Estimates from a network trained on simulations for materials that may not exist (not first-principles results)

* orthorhombic PbGa2O4 [#40]: ML-r2SCAN, quasi-harmonic to first order mean linear thermal expansion at 300 K by r2SCAN 5.7 10⁻⁶/K
* tetragonal Zr2Nb2In [#127]: ML-r²SCAN mean linear thermal expansion at 300 K 7.8 ppm/K
* hexagonal indium monosulfide [#194]: ML-r2SCAN+rVV10 mean linear thermal expansion at 300 K 9.7 ppm/K
* rhombohedral Y6WO12 [#148]: ML-r²SCAN mean linear thermal expansion at 300 K 7.9 ppm/K
* chalcopyrite BeGeP2: ML-r2SCAN, quasi-harmonic to first order mean linear thermal expansion at 300 K by r2SCAN 5.1 10⁻⁶/K
* orthorhombic ScMn6Al6 [#71]: ML-r²SCAN mean linear thermal expansion at 300 K 13.4 ppm/K
* Ba2La2NbAs5 [Pmc21]: ML-r²SCAN mean linear thermal expansion at 300 K 11.6 ppm/K
* tetragonal Sr12V12Ga3Si3Rh46 [#75]: ML-r2SCAN, quasi-harmonic to first order mean linear thermal expansion at 300 K by r2SCAN 9.3 10⁻⁶/K
* rhombohedral TiZnAgB [#160]: ML-r2SCAN+rVV10 mean linear thermal expansion at 300 K 12.3 ppm/K
* cubic Co7PtSi16 [#225]: ML-r2SCAN, quasi-harmonic to first order mean linear thermal expansion at 300 K by r2SCAN 8.3 10⁻⁶/K
* tetragonal ScZrN2 [#123]: ML-r2SCAN, quasi-harmonic to first order mean linear thermal expansion at 300 K by r2SCAN 6.7 10⁻⁶/K
* hexagonal Sc3AlC2 [#194]: ML-r²SCAN mean linear thermal expansion at 300 K 9.0 ppm/K